Estimates, from a fitted model

For each compound: ML-estimated band gap energy [eV]; ML-estimated volume per atom [Å³]; ML-estimated static permittivity
Mn0.98Cu2.05Ge0.99Se3.8S0.2 1.6 22 12
KZn4Ga5S12 3.2 22 9
Cs0.7Rb0.3InSe2 2.6 35 9
LiFe(TiS3)2 0.51 18.1 31
PrLiS2 2.9 21 19
Sr2Ni0.3Zn0.7TeO6 (C2/m) 4.0 12.6 14
CuAl0.06Ga0.94O2 2.6 11.2 10
Sn0.96Ba0.0015Ca0.0085Mo0.03O2 (No. 136) 3.8 11.9 14
Tl2SnCl5.94F0.06 4.0 28 13
NaMn0.05Os0.95O3 0.05 11.1 35
Te0.05WSe1.95 1.5 20 13
Ca5HRuNO10 1.9 12.4 12
BaAl2Ho2O7 (No. 155) 5.9 12.4 15
Rb2Hg3Te4 1.6 35 14
CaZn(IO3)4 4.2 15.0 10
Zn0.86Mn0.14Te 2.3 28 11
Ba6Yb2FeSb8S22 1.4 27 20
Cu0.5Fe1.5Mo3O8 1.0 11.1 15
NaInS0.28Se1.72 2.6 24 16
BiAg3S3 1.6 22 31
AsP0.9Sb0.1Pd 0.50 18.0 21
LaO8P2Tb 7.9 12.5 10
KLa2Cr2SbSe8 0.9 25 20
KRb2As 0.74 38 13